* Sr(H2PO4)2 (Pbcm): ML-r2SCAN+rVV10 bandgap pressure coefficient α_P 84 meV/GPa